Rough figures, taken from calculations and perturbed at random

Crystal  Symmetry  Case  Method  Remark  Result
beta-Ga2O3  -  F-N pair (F_O–N_O)  approximate hybrid DFT (HSE06)  F_O–N_O(+4) may not be converged  E(4+/2+) - E_VBM 0.39 eV
hexagonal La2O3  P-3m1  Ge on La's site next to interstitial H  approximate hybrid DFT (HSE06)  the host may rearrange around Ge_La–H_i(0)  binding energy Eb for Ge_La^+ + H_i^- → (Ge_La–H_i)^0 (positive if bound) 0.64 eV
zinc telluride (ZnTe)  -  interstitial Cr (Cr_i) diffusion, q=+1, unpaired electrons: 5  approximate DFT (r2SCAN)  -  barrier to long-range migration in three dimensions 0.2 eV
bixbyite Sc2O3  Ia-3, cubic  interstitial C (C_i) diffusion, q=-2  approximate DFT (r2SCAN)  -  barrier to long-range migration in three dimensions 1.49 eV
Si  -  interstitial F (F_i) diffusion, q=+1  approximate hybrid DFT (HSE06)  At the lowest form or the saddle a carrier is only weakly bound, and spreads over much of the supercell  barrier to long-range migration in three dimensions 1.84 eV
aluminum nitride (AlN)  -  Be-vacancy pair (Be_Al–V_N)  approximate hybrid DFT (HSE06)  -  binding energy Eb for Be_Al^- + V_N^0 → (Be_Al–V_N)^- (positive if bound) 0.02 eV
hexagonal BN  P63/mmc, hexagonal  V_N-mediated C_N diffusion, q=0  approximate hybrid DFT (HSE06)  -  barrier to long-range migration in three dimensions 5.92 eV
3C-SiC  F-43m  C on Si's site next to interstitial H  approximate hybrid DFT (HSE06)  -  E(+/0) - E_VBM 1.44 eV